Estimates, from a fitted model

compound | ML-estimated elastic stiffness c_13 [GPa]
PrV9Ge3B6 | 99
Ti0.29Ta0.71B1.97 | 175
Mg5As3O12F | 72
Mn3Al18Fe | 56
Ca0.2Sr0.8 | 11.6
LiZr2P3S12 | 13.3
AgYSe2 | 44.5
HoGa2B2N | 66
Tm3Sc | 25.4
BeFe3F8 | 70
LaB2 | 62